Machine-learning estimates, not calculations

## rhombohedral LaAlO3, substitutional P on the La site in the first coordination shell of Ti occupying one Al site
surrogate HSE06 results
binding energy (positive if they attract) (P_La(+2) + Ti_Al(+1) → P_La–Ti_Al(+3)): 0.19 eV

## zinc-blende CdTe, F at a site normally held by Te and a single O interstitial side by side
surrogate HSE06 results
fixed-charge binding energy for F_Te(-1) + O_i(0) → F_Te–O_i(-1): 0.69 eV